Surrogate-model predictions

- cubic AlSb(111)A covered by cubic Pt(111): ML-estimated r2SCAN+rVV10 (remark: this method failed a lab check: work of separation) work of separation 3.02 J/m²
- rhombohedral MgB9N(0001) covered by rhombohedral Ti5Al2C3(0001): ML-estimated r2SCAN+rVV10 (remark: this method failed a lab check: work of separation) work of separation 3.52 J/m²
- rhombohedral AlF3(10-14) covered by cubic TbAs(100): ML-estimated r2SCAN+rVV10 (remark: this method failed a lab check: work of separation) work of separation 0.78 J/m²
- tetragonal CuGaTe2(110) covered by cubic V(110): ML-estimated r2SCAN+rVV10 (remark: this method failed a lab check: work of separation) work of separation 2.51 J/m²
- R-3m Sr2NBr(10-14) on Fm-3m K2Te(110): ML-estimated r2SCAN+rVV10 work of separation 0.38 J/m²
- trigonal Co2AlSi2(01-11) covered by orthorhombic NiB(010): ML-estimated r2SCAN+rVV10 work of separation 2.63 J/m²
- Cmcm YGe(010) on P42/mnm CoGa3(111): ML-estimated r2SCAN+rVV10 work of separation 2.04 J/m²
- trigonal Er2O2Se(0001) covered by orthorhombic SrY2O4(100): ML-estimated r2SCAN+rVV10 work of separation 0.82 J/m²
- P-421c Pd4S(100) on R-3m SrCN2(01-12): ML-estimated r2SCAN+rVV10 (remark: this method failed a lab check: work of separation) work of separation 1.16 J/m²
- trigonal SrMg2Sb2(0001) covered by trigonal Ag2BaS2(10-11): ML-estimated r2SCAN+rVV10 work of separation 0.82 J/m²
- cubic CdO(100) covered by cubic Ti3AlC(100): ML-estimated r2SCAN+rVV10 (remark: this method failed a lab check: work of separation) work of separation 2.67 J/m²
- monoclinic Hf2Te(001) covered by hexagonal AuSn(0001): ML-estimated r2SCAN+rVV10 work of separation 1.44 J/m²
- rock salt-type VN(110) with a Ca(111) overlayer: ML-estimated r2SCAN+rVV10 (remark: this method has passed no lab check, and failed one on pairs that react) work of separation 2.64 J/m²
- P-6m2 WN(0001) on I4/mcm CuAl2(101): ML-estimated r2SCAN+rVV10 work of separation 4.48 J/m²
- orthorhombic HfSi2(010) covered by hexagonal MoC(10-11): ML-estimated r2SCAN+rVV10 work of separation 4.65 J/m²
- tetragonal Si3Ge(112) [diamond structure (110)] covered by monoclinic Ca3WO6(010): ML-estimated r2SCAN+rVV10 work of separation 1.92 J/m²
- P63/mmc Co(10-10) on Pm-3m Ca3BiN(100): ML-estimated r2SCAN+rVV10 (remark: this method failed a lab check: work of separation) work of separation 1.81 J/m²
- rhombohedral As(0001) covered by cubic ScSe(100): ML-estimated r2SCAN+rVV10 work of separation 0.59 J/m²
- Pnma NiGe(011) on P-1 HfZrO4(101) [baddeleyite (-101)]: ML-estimated r2SCAN+rVV10 (remark: this method failed a lab check: work of separation) work of separation 1.3 J/m²
- F-43m AlSb(110) on P-3m1 MgCl2(0001): ML-estimated r2SCAN+rVV10 work of separation 0.14 J/m²
- cubic Rb2O(100) covered by hexagonal La(0001): ML-estimated r2SCAN+rVV10 (remark: this method failed a lab check: work of separation) work of separation 0.32 J/m²
- rock salt-type ZrC(001) with a K(110) overlayer: ML-estimated r2SCAN+rVV10 (remark: this method has passed no lab check, and failed one on pairs that react) work of separation 0.59 J/m²
- orthorhombic BaTiO3(010) covered by cubic MgAu(110): ML-estimated r2SCAN+rVV10 (remark: this method failed a lab check: work of separation) work of separation 1.36 J/m²
- CuZn(110) on Zr-ended CaZrO3(010) (orthorhombic perovskite structure): ML-estimated r2SCAN+rVV10 (remark: this method failed a lab check: a work of adhesion's change between two substrates) work of separation 1.08 J/m²
- Ir(111) on CoSi(110) (FeSi structure): ML-estimated r2SCAN+rVV10 (remark: this method has passed no lab check, and failed one on pairs that react) work of separation 4.06 J/m²
- cubic YPt3(100) covered by rhombohedral MoB2(01-12): ML-estimated r2SCAN+rVV10 work of separation 4.3 J/m²
- cubic ZrCoBi(100) covered by tetragonal FePt(001): ML-estimated r2SCAN+rVV10 (remark: this method failed a lab check: work of separation) work of separation 3.2 J/m²
- cubic LaPt2(111) covered by TiSi2(010) [Fddd]: ML-estimated r2SCAN+rVV10 work of separation 3.03 J/m²
- orthorhombic BiInO3(110) covered by orthorhombic CrB(010): ML-estimated r2SCAN+rVV10 (remark: this method failed a lab check: work of separation) work of separation 1.76 J/m²
- cubic Rh(111) covered by hexagonal AlTi4N3(0001): ML-estimated r2SCAN+rVV10 work of separation 6.23 J/m²
- B-terminated aluminium diboride-type VB2(0001) with a K(110) overlayer: ML-estimated r2SCAN+rVV10 (remark: this method has passed no lab check, and failed one on pairs that react) work of separation 1.62 J/m²
- cubic Nb3Au(100) covered by cubic Cu(100): ML-estimated r2SCAN+rVV10 work of separation 3.88 J/m²